## KBaScTeO₆ (space group P4₂/mmc), (210) face
ML-r2SCAN results
surface energy: 1.31 J/m2

## ordered Mg₀.₅Zn₀.₅SiAs₂ (space group I4̄), silicon vacancy, in the growth that favours it most
ML-r2SCAN with HSE06 band edges results
remark: further charges may be stable
formation energy with Fermi level in mid gap: 2.14 eV

## NbSe₂/1L-α-In₂Se₃ (octahedral In down) contact
ML-r2SCAN+rVV10 with HSE06 band edges results
remark: this method failed a lab check
electron barrier: 0.34 eV

## Ga₂Ag₂In (space group P4/mbm)
ML-r2SCAN results
shear modulus: 15.7 GPa

## Sc3NbLa2 (space group Cmcm), (100) surface
ML-r2SCAN+rVV10 results
work function: 2.85 eV

## 1T'-MoTe₂(001) grown on Rb₂S₃(110)
ML-r2SCAN+rVV10 results
remark: this method failed a lab check
work of separation: 0.24 J/m²

## Y₃Mg₂Ti (space group P4/mmm)
ML-r2SCAN results
plasma frequency: 2.35 eV

## Pnma SnSe(100) on Fm-3m CoSi2(111)
ML-r2SCAN+rVV10 results
remark: this method failed a lab check
work of separation: 0.82 J/m²

## BaSO₄(100)/Sb(0001) interface
ML-r2SCAN+rVV10 results
remark: this method failed a lab check
work of separation: 0.23 J/m²

## Ga8N7P (space group F-43m), P vacancy, in the growth that favours it most
ML-r2SCAN with HSE06 band edges results
remark: further charges may be stable
formation energy with Fermi level in mid gap: 2.73 eV

## In₃ScO₆ (space group P1̄)
ML-r2SCAN results
mean linear thermal expansion at 300 K: 5.8 ppm/K

## non-crystalline B–Al–O–N (29.1 at.% B, 14.3 at.% Al, 39.6 at.% O and 17 at.% N)
ML-r2SCAN with HSE06's shift results
remark: a learned potential made the glass; this method failed a lab check
predicted Tauc gap: 5.37 eV

## Co(101̄0)/1L-SnO contact
ML-r2SCAN+rVV10 with HSE06 band edges results
remark: this method failed a lab check
electron barrier: 1.78 eV

## Cu₆Zn₇ (space group R3̄m), neutral zinc vacancy, Zn-rich
ML-r2SCAN results
defect formation energy: 0.86 eV

## CuSc3O6 (space group Ia-3)
ML-r2SCAN results
electronic permittivity: 6.45

## CaYSn₆ (space group P4/mmm)
ML-r2SCAN results
plasma frequency: 6.24 eV

## TiMn3C4 (space group Pm), (11-2) surface
ML-r2SCAN results
surface energy: 1.79 J/m2

## Yb on O-terminated diamond(001)
ML-r2SCAN results
interface energy: -6.22 J/m²

## Y₂MgZrO₆ (space group C2/m), (112̄) face, from the bulk band edges
ML-r2SCAN+U results
ionization energy: 6.67 eV

## Na₂PbNpF₈ (space group Pm)
ML-r2SCAN results
remark: without LO-TO splitting
top optical phonon: 473 cm-1

## Pb₂(HF₂)(NbF₆)F₂ (space group R3)
ML-HSE06 results
electronic permittivity: 2.63

## Sc₂O₃(110)/Au(111) interface
ML-r2SCAN+rVV10 with HSE06 band edges results
electron barrier: 3.21 eV

## Bi₃Cd gate electrode on a-HfO₂
ML-r2SCAN results
remark: a learned potential made the glass
unrelaxed work of separation: 0.35 J/m²

## amorphous Hf33La29Al25Ti13 oxide
ML-r2SCAN+rVV10 results
remark: a learned potential made the glass
formation energy: -3.59 eV/atom